Surrogate-model predictions

| formula | symmetry | system | method | remark | result |
|---|---|---|---|---|---|
| silicon | - | Cl_i-Fe_i complex | ML-HSE06 | shallow levels aren't counted | transition level above valence band (+1/0) 0.98 eV |
| β-Ga2O3 | - | C substituting for O with one Mo atom in place of a host Ga atom as its nearest neighbour | surrogate HSE06 | - | charge-neutral pair binding energy 0.9 eV |
| α-quartz SiO2 | P3221 | one Li atom in an interstitial position paired with Sr occupying one Si site at nearest-neighbour distance | surrogate HSE06 | - | complex binding energy for total charge 0 2.01 eV |
| 4H-SiC | P63mc | nearest-neighbour configuration of O on the Si sublattice and Bi on the Si sublattice | ML-estimated HSE06 | - | pair binding energy for a Fermi level at the valence band's top -0.46 eV |
| polar orthorhombic HfO2 | Pca21 | 1NN complex of the O vacancy with a single W atom replacing Hf | ML-predicted HSE06 | - | E_B (neutral) 0.81 eV |
| TaC | - | interstitially diffusing F, rock-salt | ML-predicted r2SCAN | - | long-range migration barrier 1.14 eV |
| wurtzite GaN | - | Cd atom occupying a Ga site next to a Se atom occupying a N site | ML-HSE06 | - | binding energy in the neutral charge state 3.28 eV |
| Hf0.5Zr0.5O2 in hafnia's polar orthorhombic form, with Hf and Zr in alternate (001) planes | - | nearest-neighbour configuration of the Ta-on-Hf substitution and As at a site normally held by O | estimated HSE06 | shallow levels aren't counted | ε(0/-1) referenced to the valence band edge 4.79 eV |